In0.1875Al0.6875Ga0.125As/SiGe (Ge fraction 0.75), (001) orientation, at the in-plane lattice constant of Ge by ML-HSE06 with spin–orbit coupling (remark: this method failed a lab check) -> hole barrier from the first layer into the second -0.74 eV